Machine-learning estimates, not calculations

{"compound": "CaF2", "space_group": "#225", "system": "interstitial palladium diffusion, fluorite-type, net charge 0", "method": "ML-predicted r²SCAN", "migration barrier [eV]": 0.78}